Output of a DFT surrogate (not simulated directly).

When Pd4Ti5Se (P4/mmm) is calculated with ML-r2SCAN, the longitudinal acoustic velocity is 5.21 km/s.

When an orthorhombic CoAsS (010)/orthorhombic InVO4 (010) stack is calculated with ML-r2SCAN+rVV10, the interface dipole (ID) is -1.38 eV.